Within ML-r2SCAN, CsNO3 (space group R3m) is found to have an effective longitudinal optical phonon frequency of 25 meV.

SrHf4Pt5 (space group P4/mmm) was studied in ML-r2SCAN, where its reflectance trough wavelength equals 408 nm.